triclinic manganese hafnium titanium oxide (MnHfTiO₆) (#2); ML-r²SCAN+U; volume magnetization μ0M: 0.003 T